Estimated by a model fitted to DFT

Ni(111) [Fm3̄m] grown on SrF₂(110) [Fm3̄m]
functional: estimated r2SCAN+rVV10
remark: this method failed a lab check: work of separation
work of separation per unit area: 0.56 J m⁻²